| compound | functional | remark | electron barrier from the first layer into the second [eV] |
|---|---|---|---|
| Al$_{0.3125}$Ga$_{0.6875}$P$_{0.8125}$Sb$_{0.1875}$/Zn$_{0.375}$Mg$_{0.625}$S$_{0.875}$Se$_{0.125}$ heterojunction, pseudomorphic on GaAs(001) | ML-HSE06 with spin–orbit coupling | this method failed a lab check | 0.14 |
| AlAs$_{1-x}$Sb$_{x}$ (x = 0.375)/In$_{x}$Ga$_{1-x}$P (x = 0.875) heterojunction, pseudomorphic on InAs$_{0.875}$P$_{0.125}$(110) | ML-HSE06 with spin–orbit coupling | this method failed a lab check | -0.82 |